Estimated by a model fitted to DFT

Formula	Space group	Case	Method	Remark	Result
zincite (ZnO)	-	Zn-As pair (Zn_i–As_Zn)	surrogate HSE06 hybrid DFT	-	binding energy (positive if they attract) (As_Zn(+3) + Zn_i(+2) → As_Zn–Zn_i(+5)) -2.51 eV
monoclinic HfO2	P2_1/c	P-Ca pair (P_Hf–Ca_Hf)	estimated HSE06 hybrid DFT	shallow levels aren't counted	transition level above valence band (+1/-1) 1.23 eV
cubic Y2O3	Ia-3	Mg on Y's site next to Sb on Y's site	ML-predicted HSE06 hybrid DFT	-	binding energy (positive if they attract) (Fermi level at the conduction band's bottom) -0.21 eV
diamond cubic Si	Fd-3m	Au on Si's site next to Zn on Si's site	ML-predicted HSE06 hybrid DFT	shallow levels aren't counted	transition level above valence band (-1/-2) 1.11 eV
Si2N2O	Cmc21	W on Si's site next to a vacancy of Si	ML-HSE06 hybrid DFT	-	binding energy (positive if they attract) (W_Si(+1) + v_Si(-2) → W_Si–v_Si(-1)) 3.23 eV
bixbyite In2O3	-	Sn-In pair (Sn_In–In_O)	ML-estimated HSE06 hybrid DFT	-	binding energy (positive if they attract) (In_O(+5) + Sn_In(+1) → In_O–Sn_In(+6)) -1.5 eV
zinc-blende InP	F-43m	Ca on In's site next to interstitial H	estimated HSE06 hybrid DFT	-	binding energy (positive if they attract) (Fermi level at the valence band's top) 0.75 eV
monoclinic ZrO2	P2_1/c	O-Sc pair (O_i–Sc_Zr)	surrogate HSE06 hybrid DFT	shallow levels aren't counted	transition level above valence band (-1/-3) 2.68 eV
α-quartz SiO2	P3_221	Fe-Ca pair (Fe_i–Ca_Si)	ML-predicted HSE06 hybrid DFT	shallow levels aren't counted	transition level above valence band (0/-1) 3.03 eV
rutile TiO2	-	H diffusing interstitially, charge state -1	ML-predicted HSE06 hybrid DFT	-	migration barrier 0.94 eV
C	Fd-3m	N on C's site next to interstitial Fe	estimated HSE06 hybrid DFT	shallow levels aren't counted	transition level below conduction band (+1/0) 2.09 eV
alpha-Al2O3	R-3c	Be-Ag pair (Be_Al–Ag_Al)	ML-predicted HSE06 hybrid DFT	-	binding energy (positive if they attract) (Ag_Al(-1) + Be_Al(-1) → Ag_Al–Be_Al(-2)) 0.1 eV
zinc blende SiC	-	Ge-C pair (Ge_Si–C_Si)	ML-predicted HSE06 hybrid DFT	-	binding energy (positive if they attract) (C_Si(0) + Ge_Si(0) → C_Si–Ge_Si(0)) 0.02 eV
zinc blende ZnTe	-	H-C pair (H_i–C_Te)	estimated HSE06 hybrid DFT	-	binding energy (positive if they attract) (C_Te(0) + H_i(+1) → C_Te–H_i(+1)) 1.48 eV
InGaZnO4	P2/m	W-Hf pair (W_In–Hf_Zn), ordered arrangement of the alloy atoms	ML-HSE06 hybrid DFT	shallow levels aren't counted	transition level above valence band (+4/+3) 2.04 eV
cubic BAs	-	Sn-C pair (Sn_B–C_As)	surrogate HSE06 hybrid DFT	-	binding energy (positive if they attract) (C_As(-1) + Sn_B(+1) → C_As–Sn_B(0)) 1.19 eV
HfZrO4	Pc	Zn-Be pair (Zn_Zr–Be_Hf), ordered arrangement of the alloy atoms	surrogate HSE06 hybrid DFT	-	binding energy (positive if they attract) (Be_Hf(-1) + Zn_Zr(-1) → Be_Hf–Zn_Zr(-2)) 0.98 eV
rutile GeO2	-	Ta-C pair (Ta_Ge–C_O)	ML-estimated HSE06 hybrid DFT	-	binding energy (positive if they attract) (C_O(0) + Ta_Ge(+1) → C_O–Ta_Ge(+1)) 0.04 eV
rhombohedral perovskite LaAlO3	-	Zr-Na pair (Zr_La–Na_Al)	ML-HSE06 hybrid DFT	-	binding energy (positive if they attract) (Na_Al(-2) + Zr_La(+1) → Na_Al–Zr_La(-1)) 0.74 eV
zinc blende CdTe	F-43m	Li-F pair (Li_i–F_Te)	surrogate HSE06 hybrid DFT	shallow levels aren't counted	transition level above valence band (+2/0) 1.07 eV
cubic CaF2	-	Re-Mg pair (Re_Ca–Mg_Ca)	estimated HSE06 hybrid DFT	shallow levels aren't counted	transition level above valence band (+1/0) 6.6 eV
rutile SnO2	-	diffusion of the Te_O-V_O complex, charge state 0	estimated r2SCAN meta-GGA	-	migration barrier 3.17 eV
tetragonal SnO	-	N diffusing interstitially, charge state -3	ML-estimated HSE06 hybrid DFT	-	migration barrier 1.28 eV
hafnon (HfSiO4)	-	vacancy-Ag pair (V_O–Ag_Si)	ML-HSE06 hybrid DFT	shallow levels aren't counted	transition level above valence band (+2/+1) 0.44 eV
wurtzite BeO	-	Ta diffusing interstitially, charge state +5	estimated r2SCAN meta-GGA	-	migration barrier 2.77 eV
sphalerite ZnSe	-	F-Al pair (F_Se–Al_Zn)	estimated HSE06 hybrid DFT	shallow levels aren't counted	transition level above valence band (+2/0) 1.75 eV
wurtzite GaN	-	Cu-Sr pair (Cu_i–Sr_Ga)	ML-predicted HSE06 hybrid DFT	-	binding energy (positive if they attract) (between neutral defects) 3.41 eV
beta-Ga2O3	C2/m	Ni-La pair (Ni_Ga–La_Ga)	ML-estimated HSE06 hybrid DFT	shallow levels aren't counted	transition level above valence band (0/-1) 1.58 eV
rhombohedral LiTaO3	-	Fe diffusing interstitially, charge state +2	ML-predicted r2SCAN meta-GGA	-	migration barrier 1.64 eV
wurtzite AlN	P6_3mc	Hf-As pair (Hf_Al–As_N)	ML-estimated HSE06 hybrid DFT	shallow levels aren't counted	transition level above valence band (+2/+1) 0.74 eV
diamond-cubic Ge	Fd-3m	Au on Ge's site next to Ga on Ge's site	surrogate HSE06 hybrid DFT	shallow levels aren't counted	transition level below conduction band (-1/-2) 0.24 eV
zinc blende BN	-	Cl-Si pair (Cl_i–Si_B)	ML-predicted HSE06 hybrid DFT	-	binding energy (positive if they attract) (between neutral defects) 2.94 eV